a-(SiO2)0.684(Y2O3)0.316 by ML-DFT-r2SCAN (remark: a learned potential made the glass) → formation energy -3.4 eV/atom
amorphous As33Sb19Te48 by ML-r²SCAN+D3 (remark: a learned potential made the glass) → formation energy 0.1 eV/atom
a-Si0.65Sr0.23Ti0.12O1.423N0.232 by ML-DFT-r2SCAN (remark: a learned potential made the glass) → formation energy -2.8 eV/atom
amorphous As17S53Si30 by ML-r²SCAN+D3 (remark: a learned potential made the glass) → formation energy -0.4 eV/atom
amorphous Si52La37Sc11 oxynitride with 22% N by ML-DFT-r2SCAN (remark: a learned potential made the glass) → formation energy -2.9 eV/atom
a-Ge12As18S70 by ML-r²SCAN+D3 (remark: a learned potential made the glass) → formation energy -0.1 eV/atom
a-(SiO2)0.66(TiO2)0.34 by ML-DFT-r2SCAN (remark: a learned potential made the glass) → formation energy -2.9 eV/atom
a-Y0.66Si0.34O0.852N0.545 by ML-DFT-r2SCAN (remark: a learned potential made the glass) → formation energy -2.7 eV/atom